Properties predicted by machine learning for possibly hypothetical materials:

With ML-r²SCAN shifted to the HSE06 gap, we obtain for Na2Cr5OsO15 (P6_3/mmc) a refractive index extrapolated to infinite wavelength of 2.46.